This document contains no calculations or measurements, only machine-learned estimates of what each named method would give. Some random noise has been added.

The relaxed work of separation that estimated r2SCAN assigns to Ag(111) on Ta-ended TaN(10-11) (tungsten carbide structure) with 1.8e14 atoms/cm² of F where the two meet (remark: not checked against measurements) is 1.5 J/m².
The estimated r2SCAN number for the segregation energy (energy change on moving the dopant from inside the semiconductor to its most stable interface site) of the N_Si substitutional defect where ScZn12 (relaxed from COD 1527690) meets Si(111) (remark: an idealized interface) is about -1.6 eV.
Entry for Ir(001)/ZnO(10-10) (wurtzite structure) with 8.0 atoms/nm² of Cl between film and substrate (remark: this method failed a lab check: a work of adhesion's change between two substrates): estimated r2SCAN+rVV10 relaxed film-substrate work of separation = 0.5 J/m2.
In this work, the neutral-pair binding energy (positive when the pair is more stable than its separate neutral parts) for Au occupying one Ge site paired with substitutional O on the Ge site at nearest-neighbour distance in germanium at the estimated HSE06 level is 1.3 eV.
Method: estimated r2SCAN; property: interfacial segregation energy; structure: substitutional Se located at the Si(110)/SrGe boundary (remark: an idealized interface); value: -3.20 eV.
